formula & space group & functional & ion-clamped dielectric constant \\
\hline
Mn6CuOF13 & P-1 & ML-r²SCAN+U and HSE06 & 2.71 \\